* SrLaGe3 (space group P2/c): ML-r²SCAN bulk modulus B0 53 GPa
* Rb4Mg2PbSn (space group Amm2): ML-r²SCAN electron effective mass m* 0.226 m_0
* Ag2ZnScF7 (space group P-1): ML-r2SCAN+rVV10 bulk modulus B0 73 GPa
* RhICl in bilayer form: ML-r2SCAN+rVV10 (remark: this method failed a lab check) ideal work of separation 0.254 J/m^2
* monolayer WS2 on Ir(111): ML-r2SCAN+rVV10 work of separation without relaxation 1.19 J/m^2
* MgAl3Fe2Ru3 (space group P2/m): ML-r2SCAN, quasi-harmonic to first order average linear CTE at 300 K (r2SCAN) 8.7 ×10⁻⁶ K⁻¹
* Ga3Cu2Al7 (space group R-3m), Al and Cu on each other's sites, charge: 0: ML-r²SCAN formation energy of a pair of neighbouring anti-site defects 0.56 eV
* Al6O3(PO4)4 (space group C2): ML-r²SCAN predicted Eg 5.84 eV
* amorphous SiO2/HfO2 with an oxide layer of 75% Po and 25% Lu: ML-r²SCAN (remark: a learned potential made the glass; this method failed a lab check; the HfO2 is largely crystalline) Vth change -0.772 V
* HfPdZnAl (space group F-43m): ML-r²SCAN predicted Eg 0.00 eV
* glassy gallium niobium aluminum silicon oxide (Nb/(Ga+Nb+Al+Si) = 0.26, Al/(Ga+Nb+Al+Si) = 0.25, Si/(Ga+Nb+Al+Si) = 0.09): ML-r2SCAN+rVV10 (remark: a learned potential made the glass) energy of formation from the elements -2.62 eV/atom
* C13H17ClN4O (space group P-1): ML-DD-RSH-CAM with spin-orbit coupling predicted Eg 5.58 eV